HfZr4C4 (I4/m) by ML-DFT-r2SCAN -> absorption of a small sphere in water (700 to 1350 nm) 6.60 μm²/μm³
Ru5Fe4Mg (P31m, no. 157) by ML-DFT-r2SCAN -> absorption of a small sphere in water (700 to 1350 nm) 2.75 μm²/μm³
La4SiAs2S (P2/m, no. 10) by ML-r²SCAN+rVV10 -> absorption of a small sphere in water (700 to 1350 nm) 8.00 μm²/μm³
Ca4ScSn5 (P4/mmm) by ML-DFT-r2SCAN -> absorption of a small sphere in water (700 to 1350 nm) 5.23 μm²/μm³
AgIrCa3 (Fmmm, no. 69) by ML-DFT-r2SCAN -> absorption of a small sphere in water (700 to 1350 nm) 6.99 μm²/μm³
CaScCu5SbIrRh (Amm2, no. 38) by ML-DFT-r2SCAN -> absorption of a small sphere in water (700 to 1350 nm) 5.42 μm²/μm³
SiAl5 (I4/mmm, no. 139) by ML-DFT-r2SCAN -> absorption of a small sphere in water (700 to 1350 nm) 0.96 μm²/μm³
ordered Hf0.75Zr5.25Ge2P (Pmmm, no. 47) by ML-DFT-r2SCAN -> absorption of a small sphere in water (700 to 1350 nm) 5.19 μm²/μm³
Ir5CuW2 (Amm2, no. 38) by ML-DFT-r2SCAN -> absorption of a small sphere in water (700 to 1350 nm) 3.16 μm²/μm³
SnNi4Sr4Ge4 (P3m1, no. 156) by ML-DFT-r2SCAN -> absorption of a small sphere in water (700 to 1350 nm) 7.53 μm²/μm³
BiTa6Sb (Pm-3, no. 200) by ML-DFT-r2SCAN -> absorption of a small sphere in water (700 to 1350 nm) 3.72 μm²/μm³
Sr2Mn3Ga5 (Ibam) by ML-DFT-r2SCAN -> absorption of a small sphere in water (700 to 1350 nm) 5.37 μm²/μm³
SrSn2Li (Pmmn) by ML-DFT-r2SCAN -> absorption of a small sphere in water (700 to 1350 nm) 5.80 μm²/μm³
InAg2Y2 (Immm, no. 71) by ML-DFT-r2SCAN -> absorption of a small sphere in water (700 to 1350 nm) 5.09 μm²/μm³
Pt5Cu5Cr4Ti5Ta5 (C2/m, no. 12) by ML-DFT-r2SCAN -> absorption of a small sphere in water (700 to 1350 nm) 3.53 μm²/μm³
Ga4Rh3ZrCa2 (P-4m2, no. 115) by ML-DFT-r2SCAN -> absorption of a small sphere in water (700 to 1350 nm) 5.03 μm²/μm³
Sr9La3As4Pt2 (P4/n) by ML-r²SCAN+rVV10 -> absorption of a small sphere in water (700 to 1350 nm) 6.79 μm²/μm³
Pt14Ni13Co3 (P4/mcc, no. 124) by ML-DFT-r2SCAN -> absorption of a small sphere in water (700 to 1350 nm) 3.24 μm²/μm³
Bi4Se2Te (R-3m) by ML-r²SCAN+rVV10 -> absorption of a small sphere in water (700 to 1350 nm) 3.22 μm²/μm³
Rh3RuHf4 (P4/nmm, no. 129) by ML-DFT-r2SCAN -> absorption of a small sphere in water (700 to 1350 nm) 7.38 μm²/μm³
Co15Ga6Zr2 (P-31m, no. 162) by ML-DFT-r2SCAN -> absorption of a small sphere in water (700 to 1350 nm) 4.34 μm²/μm³
Mn4TaHf (P-6m2, no. 187) by ML-DFT-r2SCAN -> absorption of a small sphere in water (700 to 1350 nm) 3.54 μm²/μm³
Cu4Pt5Sr2 (Fmmm, no. 69) by ML-DFT-r2SCAN -> absorption of a small sphere in water (700 to 1350 nm) 4.24 μm²/μm³
AlPt7Ca2As3 (I-4m2, no. 119) by ML-DFT-r2SCAN -> absorption of a small sphere in water (700 to 1350 nm) 3.98 μm²/μm³
Pt2Ga5Sc5K (P1, no. 1) by ML-DFT-r2SCAN -> absorption of a small sphere in water (700 to 1350 nm) 5.18 μm²/μm³
Rh4Fe6ZnTa7 (P1, no. 1) by ML-DFT-r2SCAN -> absorption of a small sphere in water (700 to 1350 nm) 3.76 μm²/μm³
Ru2GaGe2 (I4/mmm) by ML-DFT-r2SCAN -> absorption of a small sphere in water (700 to 1350 nm) 6.31 μm²/μm³
RhIn7AlTa7Ba14 (R-3m, no. 166) by ML-DFT-r2SCAN -> absorption of a small sphere in water (700 to 1350 nm) 5.82 μm²/μm³
ZnCaSr2 (Cmc21, no. 36) by ML-DFT-r2SCAN -> absorption of a small sphere in water (700 to 1350 nm) 6.20 μm²/μm³
MoW2V (F-43m, no. 216) by ML-DFT-r2SCAN -> absorption of a small sphere in water (700 to 1350 nm) 4.11 μm²/μm³
CuGdAs2 (P4/nmm, no. 129) by ML-DFT-r2SCAN -> absorption of a small sphere in water (700 to 1350 nm) 5.96 μm²/μm³
Sn8IrOs3O24 (R3m) by ML-DFT-r2SCAN -> absorption of a small sphere in water (700 to 1350 nm) 5.50 μm²/μm³